Machine-learning estimates for materials that may not exist (not first-principles results).

Compound; Space group; Case; Functional; Formation energy [eV]
monoclinic hafnium zirconium tantalum nitride (Hf2ZrTaN4); No. 10; V_Zr⁰ defect, Zr-rich; ML-r²SCAN; 1.97
tetragonal zinc mercury telluride (ZnHg3Te4); No. 121; V_Te⁰ defect, Te-rich; ML-r2SCAN+rVV10; 1.65
rhombohedral intermetallic Ti25Pd27Sn26; No. 146; V_Sn⁰ defect, Sn-rich; ML-r²SCAN; 2.91
Y3ScO6; R3; neutral O vacancy, O-rich; ML-r2SCAN+U; 7.15
monoclinic potassium lanthanum vanadium oxide (KLa5V2O13); No. 12; Vac_O⁰ defect, O-rich; ML-r²SCAN; 4.91
orthorhombic intermetallic NiAu2; No. 62; V_Ni⁰ defect, Ni-rich; ML-r²SCAN; 0.35
cubic Sr2AsF; No. 227; V_As⁰ defect, As-rich; ML-r²SCAN; 3.88
tetragonal AgAl3As2Se2; No. 115; V_Se⁰ defect, Se-rich; ML-r²SCAN; 2.72
rhombohedral zinc mercury telluride (ZnHgTe2); No. 160; V_Hg⁰ defect, Hg-rich; ML-r2SCAN+rVV10; 1.14
rhombohedral intermetallic BiTi; No. 166; V_Bi⁰ defect, Bi-rich; ML-r²SCAN; 2.39
monoclinic copper molybdenum oxide (Cu5MoO4); No. 14; V_O⁰ defect, O-rich; ML-r²SCAN; 3.26
orthorhombic titanium manganese silicide (TiMnSi2); No. 71; V_Mn⁰ defect, Mn-rich; ML-r²SCAN; 2.11
orthorhombic calcium indium gallium oxide (Ca2InGaO5); No. 36; V_O⁰ defect, O-rich; ML-r2SCAN+U; 4.59
trigonal yttrium oxide (Y2O3); No. 164; V_O⁰ defect, O-rich; ML-r²SCAN; 6.72
trigonal gallium phosphate (GaPO4); No. 152; V_Ga⁰ defect, Ga-rich; ML-r²SCAN; 10.62
monoclinic strontium orthogermanate (Sr2GeO4); No. 14; V_Ge⁰ defect, Ge-rich; ML-r²SCAN; 8.85
SrAu2Ga; Pnma; neutral Ga vacancy, Ga-rich; ML-r²SCAN; 1.18
tetragonal intermetallic FeRhPt2; No. 123; V_Rh⁰ defect, Rh-rich; ML-r²SCAN; 1.34
In2Ni3AgPd6; Pmma; neutral Pd vacancy, Pd-rich; ML-r²SCAN; 1.06
Rb2Li2PuO4; C2/m; neutral O vacancy, O-rich; ML-r²SCAN; 5.53
YbZr12TlCu3; Pmm2; neutral Tl vacancy, Tl-rich; ML-r²SCAN; 3.13
monoclinic Na2P2S6; No. 11; V_S⁰ defect, S-rich; ML-r²SCAN; 0.89
rhombohedral MgAl3NOF12; No. 160; V_O⁰ defect, O-rich; ML-r²SCAN; 3.42
cubic actinium aluminum oxide (Ac3AlO6); No. 216; V_O⁰ defect, O-rich; ML-r²SCAN; 6.37